Approximate values from a learned model for possibly hypothetical materials (not calculations):

HgScCrS4 [Imma] was studied in ML-r²SCAN, where its vibrational free energy at 298 K equals -6 meV atom⁻¹. KO12Sb3Zn4 [R3] was studied in ML-r²SCAN, where its vibrational free energy at 298 K equals 38 meV atom⁻¹. iridium(III) fluoride [P6_3/mmc] was studied in ML-r²SCAN+rVV10, where its vibrational free energy at 298 K equals 28 meV atom⁻¹. Within ML-r²SCAN, CsHo2Cu3S5 [Cmcm] is found to have a vibrational free energy at 298 K of -28 meV atom⁻¹. Within ML-r²SCAN, Zn2VN3 [Cmc21] is found to have a vibrational free energy at 298 K of 46 meV atom⁻¹. Ba2PdSr6 [P4/mmm] was studied in ML-r²SCAN, where its vibrational free energy at 298 K equals -89 meV atom⁻¹. Within ML-r²SCAN+rVV10, As3ScS6 [Cm] is found to have a vibrational free energy at 298 K of -11 meV atom⁻¹. Within ML-r²SCAN, AgC2O6Y [C2/c] is found to have a vibrational free energy at 298 K of 65 meV atom⁻¹. Within ML-r²SCAN, Er3PTl [Pm-3m] is found to have a vibrational free energy at 298 K of -51 meV atom⁻¹. Cd2InO3Cl [P4/nmm] was studied in ML-r²SCAN, where its vibrational free energy at 298 K equals 2 meV atom⁻¹. Within ML-r²SCAN+rVV10, BNiSe3 [C2/m] is found to have a vibrational free energy at 298 K of 12 meV atom⁻¹. Within ML-r²SCAN, FeMg3O8 [Cm] is found to have a vibrational free energy at 298 K of 54 meV atom⁻¹. Within ML-r²SCAN+U, La3Co3SnGe2O12 [P21] is found to have a vibrational free energy at 298 K of 26 meV atom⁻¹. Within ML-r²SCAN, Ba2C3K2O9 [I2_13] is found to have a vibrational free energy at 298 K of 49 meV atom⁻¹. Within ML-r²SCAN, Ba8Ga8O19 [C2/m] is found to have a vibrational free energy at 298 K of 13 meV atom⁻¹. HfIrRuSi [F-43m] was studied in ML-r²SCAN, where its vibrational free energy at 298 K equals -18 meV atom⁻¹. Within ML-r²SCAN, Co2H2O6PuZr [C2/m] is found to have a vibrational free energy at 298 K of 71 meV atom⁻¹. MnO6Sc2Zn [R3] was studied in ML-r²SCAN+U, where its vibrational free energy at 298 K equals 47 meV atom⁻¹. CdBeS2 [I-42d] was studied in ML-r²SCAN, where its vibrational free energy at 298 K equals 13 meV atom⁻¹. Cs2CuF4 [Cmce] was studied in ML-r²SCAN, where its vibrational free energy at 298 K equals -25 meV atom⁻¹. Within ML-r²SCAN, Tb2O2Se [P-4] is found to have a vibrational free energy at 298 K of 5 meV atom⁻¹. YMgFeCoGe2 [P-4m2] was studied in ML-r²SCAN, where its vibrational free energy at 298 K equals -13 meV atom⁻¹. La2Pd2In [C2/c] was studied in ML-r²SCAN, where its vibrational free energy at 298 K equals -67 meV atom⁻¹. Within ML-r²SCAN, KO6PtV [P-31c] is found to have a vibrational free energy at 298 K of 34 meV atom⁻¹.